Surrogate-model predictions

diamond, vacancy-mediated As_C (V_C partner) with charge +1 by surrogate r2SCAN => migration enthalpy 8.66 eV
zinc-blende GaAs in F-43m, Cl substituting for As paired with a Ti atom occupying a Ga site by ML-HSE06 => binding energy (positive if they attract) (Cl_As(0) + Ti_Ga(0) → Cl_As–Ti_Ga(0)) 0.64 eV
ceria (CeO2) in Fm-3m, barium on the cerium site paired with a vacancy on the oxygen site by ML-predicted HSE06 => complex binding energy, Ba_Ce(-2) + v_O(+1) → Ba_Ce–v_O(-1) 0.77 eV
zircon, ZrSiO4, S_int carrying total charge -2 by estimated r2SCAN => hopping barrier for long-range diffusion 0.36 eV
α-quartz SiO2 in P3221, complex of Sn substituting for Si and substitutional Y on the Si sublattice by ML-HSE06 (remark: shallow levels aren't counted) => ε(+1/0) referenced to the valence band edge 1.07 eV
monoclinic ZrO2, Hf on Zr's site next to interstitial Co by ML-HSE06 => binding energy (positive if they attract) (Fermi level at mid-gap) 0.01 eV
cubic BAs, scandium on the boron site beside molybdenum at a boron site by ML-predicted HSE06 => binding energy associated with Mo_B(0) + Sc_B(0) → Mo_B–Sc_B(0) 0.19 eV
InGaZnO4 in P2/m, Si_In-Zr_In pair, an ordered alloy by ML-HSE06 => binding energy (Fermi level at the valence band's top) -0.06 eV
β-Ga2O3, complex of one Cl atom in an interstitial position and Ca occupying one Ga site at nearest-neighbour separation by estimated HSE06 (remark: shallow levels aren't counted) => transition level for +2/+1 relative to the VBM 0.35 eV
wurtzite AlN, zirconium at an aluminum site next to a K_i interstitial by estimated HSE06 => binding energy associated with Zr_Al(-1) + K_i(+1) + e⁻ → Zr_Al–K_i(-1) 1.35 eV
3C-SiC, interstitial Be next to interstitial O by ML-estimated HSE06 (remark: shallow levels aren't counted) => transition level above valence band (+2/0) 2.13 eV
CoSi2 in Fm-3m, Bi_Co-V_Co pair, fluorite-type by ML-predicted r2SCAN => migration barrier 3.02 eV
MgO in Fm-3m, nearest-neighbor pair of a magnesium vacancy and carbon replacing an oxygen atom by ML-estimated HSE06 => neutral complex dissociation energy 6.19 eV
HfZrO4 in Pc, nearest-neighbour pair of the Zr_O substitutional defect and Co at an interstitial site, an ordered alloy by ML-HSE06 => binding energy of the complex formed via Zr_O(-1) + Co_i(-1) → Zr_O–Co_i(-2) 1.15 eV
ZnS in F-43m, Sr_Zn with a neighbouring V_Zn [-2], zinc-blende by surrogate r2SCAN => migration enthalpy 1.72 eV
hafnon, HfSiO4, Mo_Hf-Y_Hf pair by ML-predicted HSE06 (remark: shallow levels aren't counted) => -2/-3 level relative to the VBM 6.66 eV
Si2N2O in Cmc21, 1NN complex of substitutional P on the Si site with one Co atom in an interstitial position by ML-estimated HSE06 => fixed-charge binding energy (q = -2) 1.86 eV
SrTiO3, interstitial As with charge -1, tetragonal by ML-r2SCAN => migration enthalpy 1.07 eV
c-In2O3, nearest-neighbour pair of Cl at a site normally held by O and the W-on-In substitution by ML-estimated HSE06 => binding energy (positive if they attract) (Cl_O(+1) + W_In(+3) + 2 e⁻ → Cl_O–W_In(+2)) -0.73 eV
sapphire (Al2O3), Be_Al-La_Al complex by surrogate HSE06 (remark: shallow levels aren't counted) => ε(0/-1) above the valence band maximum 1.74 eV
wurtzite ZnO, substitutional N on the O sublattice beside K in place of one Zn atom by ML-predicted HSE06 (remark: shallow levels aren't counted) => +3/+2 level relative to the VBM 0.47 eV
bixbyite Y2O3, Na substituting Y and migrating via a Y vacancy in charge state -5 by ML-r2SCAN => hopping barrier for long-range diffusion 2.29 eV
HfO2, +2 state of Mn atom at an interstitial site, polar orthorhombic by ML-estimated HSE06 => migration enthalpy 2.87 eV
TiN in Fm-3m, Sr on the Ti site paired with a Ti vacancy, rock-salt by estimated r2SCAN => hopping barrier for long-range diffusion 4.12 eV
silicon, extra, interstitial nitrogen atom beside bromine at a silicon site by ML-estimated HSE06 (remark: shallow levels aren't counted) => transition level for +2/+1 relative to the VBM 0.65 eV
anatase (TiO2), nearest-neighbor pair of a Na atom occupying a Ti site and a Fe atom occupying a Ti site by surrogate HSE06 (remark: shallow levels aren't counted) => energy of the +2/+1 transition above the valence band top 0.86 eV
fluorite-type CaF2, vanadium diffusing interstitially, triply positive by surrogate DFT-r2SCAN => migration barrier 2.07 eV
wurtzite GaN, Si_Ga substitution next to a Ni atom at an interstitial site by ML-estimated HSE06 => binding energy for E_F pinned at the valence band's top -1.25 eV
Sc2O3, W_int in charge state +2, bixbyite by ML-predicted r2SCAN => migration barrier 2.41 eV
CuAu-I ordered InGaAs2, 1NN complex of Ta substituting for In with interstitial K, an ordered alloy by ML-HSE06 (remark: shallow levels aren't counted) => transition level for +2/+1 relative to the VBM 0.24 eV
2H-MoS2 in P63/mmc, Y on Mo's site next to Y on Mo's site by ML-estimated HSE06 (remark: shallow levels aren't counted) => ε(-2/-3) referenced to the valence band edge 1.05 eV
rutile GeO2, V_Ge defect in the first coordination shell of I on the O sublattice by surrogate HSE06 => fixed-charge binding energy (q = +1) 4.66 eV